Ga2Ca3Ge4 (space group C2/m) / ML-r2SCAN / predicted energy band gap 0.00 eV
Nb5ZrC4(100) slab (space group C2/m) / ML-RPBE / nitrogen adsorption energy calculated with the RPBE functional -3.45 eV
NiLuKO3 (space group Cmcm) / ML-r2SCAN / B0 71 GPa
Ca3Ge7Se2S12 (space group P21) / ML-HSE06+D3 / predicted energy band gap 2.29 eV
Al0.125Ga0.875As0.625Sb0.375–InGaSb (6.25% In) heterointerface grown on InP(001) / ML-HSE06+SOC (remark: this method failed a lab check) / barrier height for electrons going from the first layer to the second layer 0.33 eV
LuFe23Co3Ir7 (space group P-3m1) / ML-r2SCAN / mean linear CTE at 300 K 8.7 ppm/K
zinc-blende MgS, Cl atom occupying a S lattice site, at the defect's most favorable μ limit / ML-r2SCAN with HSE06 band edges (remark: further charges may be stable) / E_form (EF at midgap) -0.32 eV
monolayer arsenene on ZrN(100) / ML-r2SCAN+rVV10 / unrelaxed work of separation W_sep 1.34 J m-2
IrY3(010) slab (space group Pnma) / ML-r2SCAN / workfunction 2.80 eV
Ca2GeS4 (space group Pnma), (121) surface / ML-r2SCAN / γ_surf 0.62 J m-2
La3SbO7(110) slab (space group Cmcm) / ML-r2SCAN / γ_surf 1.11 J m-2
InCl3O12 (space group P63/m) / ML-r2SCAN / static dielectric constant κ 5.62
CuF2 (space group P42/mnm), (211) surface / ML-r2SCAN / valence band maximum below the vacuum level 7.11 eV
ordered SrHf0.125Zr0.875O3 (space group P-1) / ML-r2SCAN / electronic contribution to the dielectric constant from r2SCAN 4.25
ordered Mg0.125Zn0.875Se(100) slab (space group F-43m) / ML-r2SCAN / γ_surf 0.57 J m-2
Ba0.5Ca0.5HfO3–PbTiO3 heterointerface grown on SrZr0.75Ge0.25O3(001) / an ML model of a dielectric-dependent hybrid+SOC (remark: this method failed a lab check) / barrier height for electrons going from the first layer to the second layer -2.16 eV
GaZnY(101) slab (space group Pnma) / ML-r2SCAN / workfunction 3.25 eV
CdSb6Te2S8 (space group Pc) / ML-r2SCAN+rVV10 / predicted energy band gap 1.06 eV
monolayer SnSe supported on Pt3Sn (111) / ML-r2SCAN+rVV10 / unrelaxed work of separation W_sep 1.59 J m-2
Na5AgP2 (space group P63/mmc) / ML-r2SCAN and HSE06 / ε_inf 5.78
AlPtEr(210) slab (space group Pnma) / ML-r2SCAN / workfunction 3.78 eV
Fe6Ta5Te (space group Immm) / ML-r2SCAN / B0 184 GPa
Ga3AgAs2Se2 (space group P-4m2), N atom occupying a Se lattice site / ML-r2SCAN with HSE06 band edges (remark: further charges may be stable) / (-/0) level relative to the valence band maximum 0.20 eV
SnF3 (100)/KN3 (101) stack / ML-r2SCAN+rVV10 with HSE06 band edges / barrier height for holes going from the film to the substrate -1.07 eV
amorphous Ga67Zr33 / ML-r2SCAN with HSE06's shift (remark: a learned potential made the glass; this method failed a lab check) / predicted Tauc-plot optical bandgap 2.38 eV
a-Ge0.18Se0.53S0.29 / ML-r2SCAN+D3 (remark: a learned potential made the glass) / formation energy -0.08 eV per atom
SiP2 (space group Pbam), Mo on P's site, in the growth that favours it most / ML-r2SCAN+rVV10 with HSE06 band edges (remark: further charges may be stable) / E_form (EF at midgap) 3.77 eV
SrV4O9 (space group P4/n), neutral V vacancy, V-rich / ML-r2SCAN+U / formation energy 6.40 eV
YAsO4 (space group P-421m), (100) surface / ML-r2SCAN / valence band maximum below the vacuum level 7.85 eV
GdLi4B7H25 (space group R3) / ML-HSE06 / predicted energy band gap 2.23 eV
Y14Mg2Zn36Pd7 (space group I-43m) / ML-r2SCAN / heat of formation -0.50 eV per atom
RuTa3S2N6 (space group Imm2) / ML-HSE06 / predicted energy band gap 0.00 eV